Approximate values from a learned model for real and hypothetical materials (not calculations):

Calculations on a film of t-HfO2 (001) on tetragonal Ag2BaGeS4 (001) with ML-r2SCAN+rVV10 (remark: this method failed a lab check) yield a work per unit area to separate the interface into two free surfaces of 0.58 J m⁻².

Calculations on a film of cubic TiN (100) on B32 LiGa (110), coincidence cell 3 with ML-r2SCAN+rVV10 (remark: this method failed a lab check) yield a work per unit area to separate the interface into two free surfaces of 1.07 J m⁻².